At the ML-r2SCAN+U and HSE06 level, Ag2Ba3(PO4)2(OH)2 [C2/m] shows a clamped-ion dielectric permittivity ε(∞) of 3.1.
According to ML-r²SCAN, V14Ge3Te3S19 [P21/c] has a clamped-ion permittivity ε∞ computed with the r2SCAN functional of 16.